README: all listed values are machine-learned estimates of what the stated method would give and should not be cited as calculations or measurements. Some random noise has been added.

What does ML-HSE06 give for the pair binding energy (neutral charge states, negative if unbound) of a single Sr atom replacing In and Cl on the As sublattice side by side in InGaAs2? 2.49 eV.
Note that the ML-r2SCAN segregation energy (dopant energy at the best interface site minus that inside the semiconductor) for the MoSi2/Ge(001) heterointerface hosting S at an interstitial site (remark: an idealized interface) is about -2.1 eV.
Based on ML-r2SCAN, the segregation energy (final minus initial energy as the dopant leaves the semiconductor interior for the best interface site) for an interstitial Cl atom at the boundary between Si(111) and a film of Hf5Ge3 (Mn5Si3 type) (remark: an idealized interface) is estimated at -4.6 eV.
Based on ML-HSE06, the defect binding energy (pair and separate parts all uncharged, positive means bound) for a complex of Pd substituting for Si and the P-on-Si substitution at nearest-neighbour separation in SiGe, ordered as zinc blende (the real alloy is random) is estimated at 1.50 eV.
For reference, the ML-HSE06 binding energy (cost of moving the two defects far apart, all species neutral) for a complex of N at a site normally held by S and the Cu adatom at nearest-neighbour separation in monolayer MoS2 is 2.16 eV.
Our ML-HSE06 estimate of the neutral-state binding energy for one Au atom in place of a host Si atom immediately neighbouring Re at a site normally held by Si in SiGe, ordered as zinc blende (the real alloy is random) is 0.48 eV.
When H at an interstitial site bound to a cluster of one Sb substituted next to a vacancy in Si (Fd-3m) is treated with ML-HSE06, the incremental binding energy (separate cluster and interstitial minus the combined complex, all neutral) is about 2.5 eV.
The relaxed work of separation (cost per unit area of detaching the film, with the impurity on the more favourable face) for an interface holding N at 0.45 monolayer coverage between In(101) and rock salt-type ZrC(110) (remark: not checked against measurements), according to ML-r2SCAN, is 1.1 J/m².
